* Mo, dilute-limit Ti incorporation: ML-r2SCAN meta-GGA heat of solution from its element -0.98 eV
* Al, dilute-limit Ni incorporation: ML-r2SCAN meta-GGA heat of solution from its element -0.92 eV
* Zr [P6₃/mmc, No. 194], dilute-limit Ag incorporation: ML-r2SCAN meta-GGA heat of solution from its element 0.29 eV
* Hf [P6₃/mmc, No. 194], dilute-limit Al incorporation: ML-r2SCAN meta-GGA heat of solution from its element -0.63 eV